Surrogate-model predictions

Calculations on interstitial C next to interstitial Na in HfO2 (Pca21) with surrogate DFT-HSE06 (remark: shallow levels aren't counted) yield an ε(5+/+) − E_v of 2.97 eV.